Calculated results with some random noise added

approximate HSE06 gives Sr on Hf's site next to Y on Hf's site in polar orthorhombic HfO2 a fixed-charge binding energy (q = -3) of 0.06 eV.